Throughout this document, values are a machine-learned model's estimates of what the named functional would produce, not calculations or measurements. Some random noise has been added.

We report the surrogate r2SCAN+rVV10 relaxed adhesion energy (work per area to split the interface, minimized over which surface keeps the impurity) for Re(0001) in contact with Si₃N₄(0001) (β-silicon nitride structure) across an interface containing 10.0 atoms/nm² of H (remark: this method failed its lab check) as 1.99 J m-2.
The surrogate r2SCAN+rVV10 data give the relaxed work of separation (impurity left on the energetically preferred surface) for Ta(110) on BaO(110) (rock salt structure) with H at an areal density of 10.5 nm^-2 where the two meet (remark: this method failed a lab check: a work of adhesion's change between two substrates) as about 1.25 J m-2.
The table lists the surrogate r2SCAN+rVV10 relaxed separation work (lower of the values for leaving the impurity on the film or on the substrate) for Ni₂B(101) (CuAl2 structure) coated with Sn(100), with 0.75 ML of B at the boundary (remark: this method has passed no lab check, and failed one on pairs that react) as 1.71 J m-2.
In the surrogate r²SCAN description of the interface between Ta(110) and HfO₂(001) (baddeleyite structure) containing 10.7 atoms/nm² of B (remark: not checked against measurements), the work of separation (relaxed separated slabs minus the joined interface, per unit area, with the impurity on its preferred side) is about 1.3 J m-2.
